MgAu4Al (C2/m, no. 12) by ML-r2SCAN → ε′(633 nm) -14.7
Mg21Sc3Zn16Ag3Sn21 (R3m, no. 160) by ML-r2SCAN → ε′(633 nm) 9.3
BiAgO4 (Cmmm, no. 65) by ML-r2SCAN → ε′(633 nm) 3.9
Ti3MnAl3In3Ni2 (F222) by ML-r2SCAN → ε′(633 nm) 4.3
La2ScGe3Pd6 (P2/m, no. 10) by ML-r2SCAN → ε′(633 nm) -0.9
VPd (P4/mmm, no. 123) by ML-r2SCAN → ε′(633 nm) -1.0
Ca2Cu2BiP (P-6m2, no. 187) by ML-r²SCAN+rVV10 → ε′(633 nm) 22.8
Sc9Zn6Re2Au (Pmmm, no. 47) by ML-r2SCAN → ε′(633 nm) 2.4
La3Ni3Al (Cmcm) by ML-r2SCAN → ε′(633 nm) -4.1
Ca2AgGa3Sc4 (P-4m2) by ML-r2SCAN → ε′(633 nm) -1.9
Ba3Pt4Sb4 (Im-3m) by ML-r2SCAN → ε′(633 nm) 0.9
Hf2TiAl2Si4 (Amm2) by ML-r2SCAN → ε′(633 nm) 7.9
Sc4NZn3 (Cmmm, no. 65) by ML-r2SCAN → ε′(633 nm) 2.0
DyYCa2 (P4/mmm, no. 123) by ML-r2SCAN → ε′(633 nm) -7.2
La2Rh6B (Fm-3m) by ML-r2SCAN → ε′(633 nm) -0.2
AlV16Cu7Ir8 (P4/mmm, no. 123) by ML-r2SCAN → ε′(633 nm) -1.4
Rh2Ni9Ge (P4/mmm, no. 123) by ML-r2SCAN → ε′(633 nm) -13.1
Mn2Nb6Ga4CuMo3 (I4/mmm, no. 139) by ML-r2SCAN → ε′(633 nm) 3.5
Y3Cu8Ga3 (C2/m, no. 12) by ML-r2SCAN → ε′(633 nm) -9.6
NiCuAs (P4/nmm, no. 129) by ML-r2SCAN → ε′(633 nm) -1.8
Ca3Ni3Ga (Cmcm) by ML-r2SCAN → ε′(633 nm) -3.8
YMg3Ni3MoRh2 (Fmmm, no. 69) by ML-r2SCAN → ε′(633 nm) -2.4
Ca3V2Sn3Ir (P-62m, no. 189) by ML-r2SCAN → ε′(633 nm) 5.5
Sc2PtNi (Fm-3m, no. 225) by ML-r2SCAN → ε′(633 nm) -3.1